Surrogate-model predictions

| compound | system | method | migration barrier [eV] |
|---|---|---|---|
| 3C-silicon carbide | cadmium interstitial migration, neutral | surrogate DFT-r2SCAN | 1.5 |